Surrogate-model predictions

Calculations on Pm-3m TiRe(100) on I-42d MgSiAs2(001) with ML-r2SCAN+rVV10 (remark: this method failed a lab check: work of separation) yield a work of separation W$_{sep}$ of 3.69 J m-2. With ML-r2SCAN+rVV10, we obtain for a film of SrMg(111) on Cu(100) a work of separation W$_{sep}$ of 2.05 J m-2. Calculations on a film of Nb$_2$C(100) on SrMg(110) with ML-r2SCAN+rVV10 yield a work of separation W$_{sep}$ of 2.13 J m-2. Calculations on a film of Ru(0001) on cubic ZrO$_2$(111) with ML-r2SCAN+rVV10 (remark: this method failed a lab check: work of separation) yield a work of separation W$_{sep}$ of 1.53 J m-2. With ML-r2SCAN+rVV10, we obtain for P4132 Nb3Al2C(110) on Pnma Ni2Si(001) a work of separation W$_{sep}$ of 4.16 J m-2. With ML-r2SCAN+rVV10, we obtain for a film of BP(100) on SnSe$_2$(0001) a work of separation W$_{sep}$ of 1.49 J m-2. Calculations on a film of FeSi(100) on ZnTe(100) with ML-r2SCAN+rVV10 yield a work of separation W$_{sep}$ of 1.67 J m-2. Calculations on a film of NbB$_2$(0001) on SrCuAs(0001) with ML-r2SCAN+rVV10 (remark: this method failed a lab check: work of separation) yield a work of separation W$_{sep}$ of 1.4 J m-2. Calculations on P63/mmc Lu(0001) on P-3m1 ThCu2P2(0001) with ML-r2SCAN+rVV10 (remark: this method failed a lab check: work of separation) yield a work of separation W$_{sep}$ of 2.86 J m-2. With ML-r2SCAN+rVV10, we obtain for a film of Cu(111) on RuO$_2$(110) a work of separation W$_{sep}$ of 1.96 J m-2. With ML-r2SCAN+rVV10, we obtain for a film of tetragonal MoO$_2$(100) on PtF$_4$(100) (remark: this method failed a lab check: work of separation) a work of separation W$_{sep}$ of 2.03 J m-2. Calculations on a film of Ti$_2$AlN(0001) on HfSi(210) with ML-r2SCAN+rVV10 yield a work of separation W$_{sep}$ of 3.9 J m-2. With ML-r2SCAN+rVV10, we obtain for a film of Sr$_4$As$_2$O(001) on t-HfO$_2$(100) a work of separation W$_{sep}$ of 0.89 J m-2. Calculations on a film of Os(0001) on cubic GeTe(110) with ML-r2SCAN+rVV10 (remark: this method failed a lab check: work of separation) yield a work of separation W$_{sep}$ of 2.35 J m-2. With ML-r2SCAN+rVV10, we obtain for a film of Pb$_2$O$_3$(10-2) on Au$_2$O$_3$(010) a work of separation W$_{sep}$ of 1.75 J m-2. With ML-r2SCAN+rVV10, we obtain for a film of YPt$_3$(100) on HfRu(111) a work of separation W$_{sep}$ of 5.06 J m-2. With ML-r2SCAN+rVV10, we obtain for a film of HfSi(110) on CoAl(110) a work of separation W$_{sep}$ of 3.14 J m-2. With ML-r2SCAN+rVV10, we obtain for a film of ZrTe$_2$(0001) on ZrNi$_3$(0001) a work of separation W$_{sep}$ of 1.51 J m-2. Calculations on CuAu(101) on top of Mo$_2$B(101) (CuAl2 structure) with ML-r2SCAN+rVV10 (remark: this method has passed no lab check, and failed one on pairs that react) yield a work of separation W$_{sep}$ of 3.41 J m-2. Calculations on Fm-3m Pb(111) on Fm-3m TiN(100) with ML-r2SCAN+rVV10 yield a work of separation W$_{sep}$ of 0.85 J m-2. With ML-r2SCAN+rVV10, we obtain for a film of HfIr$_3$(100) on SrHfO$_3$(010) (remark: this method failed a lab check: work of separation) a work of separation W$_{sep}$ of 2.76 J m-2. With ML-r2SCAN+rVV10, we obtain for a film of BaCu$_2$S$_2$(100) on CdBr$_2$(0001) [4H polytype] a work of separation W$_{sep}$ of 0.47 J m-2. Calculations on a film of MnPd(001) on KTaO$_3$(100) with ML-r2SCAN+rVV10 (remark: this method failed a lab check: work of separation) yield a work of separation W$_{sep}$ of 0.75 J m-2. With ML-r2SCAN+rVV10, we obtain for a film of HoRh(100) on NbSb$_2$(10-1) a work of separation W$_{sep}$ of 2.72 J m-2.